Surrogate-model predictions

monoclinic hafnium oxide (P2_1/c), Te incorporated on the O sublattice paired with a native Hf interstitial | ML-HSE06 (remark: shallow levels aren't counted) | transition level above valence band (+8/+6) 0.59 eV
zinc-blende aluminum arsenide, Zn incorporated on the Al sublattice paired with a vacancy on the Al sublattice | estimated HSE06 (remark: shallow levels aren't counted) | transition level below conduction band (-1/-2) 1.07 eV
4H-silicon carbide, Cl incorporated on the C sublattice paired with Se incorporated on the C sublattice | surrogate HSE06 (remark: shallow levels aren't counted) | transition level above valence band (+5/+4) 1.06 eV
tetragonal rutile tin dioxide, Se incorporated on the O sublattice paired with the Cl interstitial | ML-HSE06 | binding energy (positive if they attract) (between neutral defects) 0.23 eV
diamond (carbon), B on a lattice site paired with Nb on a lattice site | surrogate HSE06 (remark: shallow levels aren't counted) | transition level above valence band (0/-1) 4.89 eV
wurtzite aluminum nitride (P6_3mc), P incorporated on the N sublattice paired with the H interstitial | ML-HSE06 | binding energy (positive if they attract) (Fermi level at mid-gap) 0.6 eV
zinc-blende gallium phosphide (F-43m), interstitial Pt diffusion, q = +1 | ML-HSE06 | migration barrier 0.54 eV
monoclinic zirconia, Co interstitial paired with the Ni interstitial | ML-HSE06 (remark: shallow levels aren't counted) | transition level above valence band (0/-1) 4.68 eV
β-gallium oxide, Be incorporated on the Ga sublattice paired with a native O interstitial | ML-HSE06 | binding energy (positive if they attract) (Be_Ga(-1) + O_i(+1) → Be_Ga–O_i(0)) 1.32 eV
alpha-alumina, Hf incorporated on the Al sublattice paired with the Cr interstitial | ML-predicted HSE06 (remark: shallow levels aren't counted) | transition level above valence band (+3/+2) 2.84 eV
wurtzite gallium nitride, P incorporated on the Ga sublattice paired with Sb incorporated on the Ga sublattice | estimated HSE06 | binding energy (positive if they attract) (between neutral defects) 0.74 eV
β-Si3N4 (P63/m), Fe on Si's site next to Sb on Si's site | ML-predicted HSE06 | binding energy (positive if they attract) (Fe_Si(0) + Sb_Si(+1) → Fe_Si–Sb_Si(+1)) 0.19 eV
MoS2 (P63/mmc), Ni migration by the interstitial mechanism, bulk 2H, charge +1 | estimated r2SCAN | migration barrier 0.74 eV
zincite (zinc oxide), C incorporated on the O sublattice paired with the Li interstitial | estimated HSE06 | binding energy (positive if they attract) (C_O(+2) + Li_i(+1) → C_O–Li_i(+3)) -0.56 eV
diamond cubic silicon, C on a lattice site paired with the Mn interstitial | estimated HSE06 (remark: shallow levels aren't counted) | transition level above valence band (+2/+1) 0.25 eV
h-boron nitride, Ti incorporated on the B sublattice paired with Ti incorporated on the B sublattice | ML-HSE06 | binding energy (positive if they attract) (Fermi level at the conduction band's bottom) 0.52 eV
wurtzite beryllium oxide, Cd incorporated on the Be sublattice paired with Ni incorporated on the Be sublattice | estimated HSE06 (remark: shallow levels aren't counted) | transition level below conduction band (+2/+1) 8.98 eV
rhombohedral LaAlO3 (R-3c), vacancy of Al next to interstitial Cl | surrogate HSE06 | binding energy (positive if they attract) (v_Al(-2) + Cl_i(+1) → v_Al–Cl_i(-1)) 2.93 eV
ordered Hf0.5Zr0.5O2 (Pc), Ga incorporated on the Hf sublattice paired with the H interstitial, ordered alloy structure | estimated HSE06 | binding energy (positive if they attract) (between neutral defects) 5.02 eV
InGaZnO4 (IGZO) (P2/m), Ba incorporated on the In sublattice paired with P incorporated on the O sublattice, ordered alloy structure | ML-HSE06 | binding energy (positive if they attract) (Fermi level at mid-gap) 1.81 eV
orthorhombic nickel monosilicide (Pnma), vacancy-mediated Ti diffusion on the Si sublattice | ML-r2SCAN | migration barrier 1.75 eV
Si2N2O (Cmc21), Cl on N's site next to Zr on Si's site | ML-predicted HSE06 (remark: shallow levels aren't counted) | transition level above valence band (+2/0) 3.47 eV
GeO2 (P42/mnm), Pd migration by the interstitial mechanism, rutile, charge +1 | surrogate r2SCAN | migration barrier 0.57 eV
bixbyite In2O3 (Ia-3), Ag on In's site next to Ge on In's site | ML-estimated HSE06 (remark: shallow levels aren't counted) | transition level above valence band (+1/0) 0.86 eV